Estimated by a model fitted to DFT

Within ML-estimated r2SCAN+rVV10, Fm-3m NbC(100) on Fm-3m Pt(111) is found to have a work of separation of 3.3 J/m².

Within ML-estimated r2SCAN+rVV10, hexagonal Ta₂AlC (0001) on cubic PrHg (110) is found to have a work of separation of 2.9 J/m².

Within ML-estimated r2SCAN+rVV10, tetragonal Mo₂N (001) on hexagonal CdSe (101̄0) (remark: this method failed a lab check: work of separation) is found to have a work of separation of 1.6 J/m².

Fm-3m PmPo(100) on I4/m Ga2Te5(101) was studied in ML-estimated r2SCAN+rVV10 (remark: this method failed a lab check: work of separation), where its work of separation equals 1 J/m².

tetragonal CuAlS₂ (110) on cubic BN (100) was studied in ML-estimated r2SCAN+rVV10, where its work of separation equals 1.5 J/m².

orthorhombic Na₂S₅ (110) on cubic SiGe (110) was studied in ML-estimated r2SCAN+rVV10, where its work of separation equals 1.1 J/m².

C2/m CoGe(110) on Im-3m Ta(100) was studied in ML-estimated r2SCAN+rVV10, where its work of separation equals 4.6 J/m².

Au (001) deposited on NiSi₂ (111) (fluorite type) was studied in ML-estimated r2SCAN+rVV10 (remark: this method has passed no lab check, and failed one on pairs that react), where its work of separation equals 2.5 J/m².

Within ML-estimated r2SCAN+rVV10, P21/c MoO2(100) on Pm-3m NbRh3(111) is found to have a work of separation of 2.6 J/m².

Within ML-estimated r2SCAN+rVV10, Fm-3m TaC(100) on Pnnm OsAs2(010) (remark: this method failed a lab check: work of separation) is found to have a work of separation of 1.5 J/m².

tetragonal TlSe (211) on tetragonal Na₂HgO₂ (001) was studied in ML-estimated r2SCAN+rVV10, where its work of separation equals 0.3 J/m².

Within ML-estimated r2SCAN+rVV10, R-3m B(10-11) on Pnma ScAlO3(110) is found to have a work of separation of 3 J/m².

Fm-3m Cu(100) on Pm-3m FeNi3(111) was studied in ML-estimated r2SCAN+rVV10, where its work of separation equals 3.7 J/m².

Within ML-estimated r2SCAN+rVV10, cubic Ir₂P (110) on tetragonal V₃S (110) is found to have a work of separation of 3.6 J/m².

Within ML-estimated r2SCAN+rVV10, monoclinic Sr₂Ru₃O₁₀ (100) on tetragonal WSi₂ (001) is found to have a work of separation of 2.5 J/m².

tetragonal ZrAl₃ (001) on cubic RbF (100) was studied in ML-estimated r2SCAN+rVV10 (remark: this method failed a lab check: work of separation), where its work of separation equals 0.6 J/m².

Au (111) deposited on BaO-ended BaSnO₃ (001) (cubic perovskite type) was studied in ML-estimated r2SCAN+rVV10 (remark: this method failed a lab check: a work of adhesion's change between two substrates), where its work of separation equals 0.6 J/m².

cubic ScAl₃ (111) on rhombohedral Th₃N₄ (0001) was studied in ML-estimated r2SCAN+rVV10 (remark: this method failed a lab check: work of separation), where its work of separation equals 1.5 J/m².

Be(0001) on IrSi(011) (MnP structure) was studied in ML-estimated r2SCAN+rVV10 (remark: this method has passed no lab check, and failed one on pairs that react), where its work of separation equals 2.9 J/m².

Within ML-estimated r2SCAN+rVV10, Pmmn Cu3Al(021) on I41/amd Sn(110) is found to have a work of separation of 1.8 J/m².

Within ML-estimated r2SCAN+rVV10, tetragonal Ir₃Si (101) on cubic TbMg (100) is found to have a work of separation of 4.3 J/m².

orthorhombic PdSi (011) on cubic Fe (100) was studied in ML-estimated r2SCAN+rVV10, where its work of separation equals 3.8 J/m².

Pm-3m NiAl(111) on Pm-3n W(111) was studied in ML-estimated r2SCAN+rVV10, where its work of separation equals 5.8 J/m².

Ni (111) deposited on MgWO₄ (1̄11) (wolframite type) was studied in ML-estimated r2SCAN+rVV10 (remark: this method failed a lab check: a work of adhesion's change between two substrates), where its work of separation equals 1.1 J/m².

Pbcn W2C(010) on P63/mmc Ti3SiC2(0001) was studied in ML-estimated r2SCAN+rVV10, where its work of separation equals 5.1 J/m².

Within ML-estimated r2SCAN+rVV10, orthorhombic LaRh (010) on cubic ZrRu (110) is found to have a work of separation of 2.4 J/m².

Within ML-estimated r2SCAN+rVV10, Cu3Au(111) on MgGa2O4(001) (spinel structure) (remark: this method failed a lab check: a work of adhesion's change between two substrates) is found to have a work of separation of 0.8 J/m².

Within ML-estimated r2SCAN+rVV10, cubic CdTe (100) on cubic SiC₂N₄ (100) is found to have a work of separation of 1.3 J/m².

P6/mmm YSi2(11-20) on F-43m CdS(111)B was studied in ML-estimated r2SCAN+rVV10 (remark: this method failed a lab check: work of separation), where its work of separation equals 1.2 J/m².

Within ML-estimated r2SCAN+rVV10, tetragonal Mo₅Ge₃ (101) on hexagonal AlN (112̄0) (remark: this method failed a lab check: work of separation) is found to have a work of separation of 2.4 J/m².

Within ML-estimated r2SCAN+rVV10, cubic MgSe₂ (110) on cubic TbNiSb (100) is found to have a work of separation of 1.8 J/m².

Within ML-estimated r2SCAN+rVV10, La (001) deposited on Nb₂C (011̄2) (anti-CdI2 type) (remark: this method has passed no lab check, and failed one on pairs that react) is found to have a work of separation of 2.7 J/m².